According to ML-r2SCAN, amorphous Al76Si24 oxide (remark: a learned potential made the glass) has a predicted E<sub>g</sub> including tail states of 4.3 eV.
According to ML-r2SCAN, TiSnO<sub>4</sub>(1 1 1) (Pmmm) has a surface energy of 1.2 J m-2.
At the ML-HSE06 level, Pd<sub>3</sub>RuTe<sub>8</sub> (P2/m) shows a predicted energy band gap of 0.0 eV.
At the ML-r2SCAN+rVV10 level, KLi<sub>3</sub>Cr<sub>4</sub>Se<sub>8</sub> (R-3m) shows a predicted energy band gap of 0.9 eV.
According to ML-r2SCAN, Y3BiS2 (P-3m1) has a ρ(300 K) of 52 micro-ohm cm.
According to ML-r2SCAN+U, Sr<sub>3</sub>Bi<sub>2</sub>O<sub>6</sub> (P-1) has a shear modulus μ of 24 GPa.
According to ML-r2SCAN+rVV10, single-layer MoSSe (Se side down) in contact with Ta<sub>2</sub>Se has an unrelaxed work of adhesion of 0.3 J m-2.
According to ML-r2SCAN, Sn4Te4Pt (Fmmm) has an incompressibility of 48 GPa.